tetragonal Ga2Al4TaZr2 (I4/m, No. 87)
functional: ML-DFT (r2SCAN)
Im ε_inter at ħω = 0.75 eV: 40.5

Rh3Te4 (R-3m)
functional: ML-r²SCAN+rVV10
shear-wave speed c_s: 1.95 km/s

monoclinic LiFeAsH15C15O9 (P2, No. 3)
functional: ML-r²SCAN+rVV10
⟨ω_ph⟩: 1018 1/cm

orthorhombic CrSr3N4 (Pbca, No. 61)
functional: ML-DFT (r2SCAN)
m_e* along c: 2.18 mₑ